Estimates from a network trained on simulations for possibly hypothetical materials (not simulated directly).

With ML-DFT-r2SCAN, we obtain for amorphous gallium-arsenic-selenium (26 at.% Ga, 23 at.% As and 51 at.% Se) (remark: a learned potential made the glass) a DC dielectric constant of 12. Calculations on GaCrV2O6 (P1) with ML-DFT-HSE06 yield a predicted band gap of 2.6 eV.